Machine-learning estimates, not calculations

ML-predicted r2SCAN+rVV10 run on tetragonal Mo₂N(101) with a L12 NbRh₃(100) overlayer finished: interface separation energy = 4.9 J/m2
ML-predicted r2SCAN+rVV10 run on tetragonal PbF₄(001) with a cubic ScPt₃(100) overlayer (remark: this method failed a lab check: work of separation) finished: interface separation energy = 5.4 J/m2
ML-predicted r2SCAN+rVV10 run on orthorhombic RuGa₂(111) with a cubic ZrN(100) overlayer (remark: this method failed a lab check: work of separation) finished: interface separation energy = 1.8 J/m2
ML-predicted r2SCAN+rVV10 run on cubic YH₂(110) with a hexagonal Tb(0001) overlayer finished: interface separation energy = 2.1 J/m2
ML-predicted r2SCAN+rVV10 run on α-V₃S(101) with a hexagonal Hf(101̄0) overlayer finished: interface separation energy = 3.9 J/m2
ML-predicted r2SCAN+rVV10 run on α-Co₂Si(101) with a tetragonal TiH₂(101) overlayer finished: interface separation energy = 3.5 J/m2
ML-predicted r2SCAN+rVV10 run on orthorhombic Ag₃AsS₄(010) with a rhombohedral Sb(0001) overlayer (remark: this method failed a lab check: work of separation) finished: interface separation energy = 0.4 J/m2
ML-predicted r2SCAN+rVV10 run on orthorhombic Ca₂SnO₄(101) with a hexagonal MoP(101̄0) overlayer (remark: this method failed a lab check: work of separation) finished: interface separation energy = 1.1 J/m2
ML-predicted r2SCAN+rVV10 run on tetragonal Sn(101) with a cubic HfRu(100) overlayer finished: interface separation energy = 3.7 J/m2
ML-predicted r2SCAN+rVV10 run on tetragonal BaTe₃(001) with a cubic AlP(100) overlayer finished: interface separation energy = 1.7 J/m2
ML-predicted r2SCAN+rVV10 run on tetragonal Sr₄P₂O(101) with a tetragonal Nb₄N₅(100) overlayer (remark: this method failed a lab check: work of separation) finished: interface separation energy = 1.4 J/m2
ML-predicted r2SCAN+rVV10 run on SiC(100) [F4̄3m] with a cubic CuI(100) overlayer finished: interface separation energy = 1.6 J/m2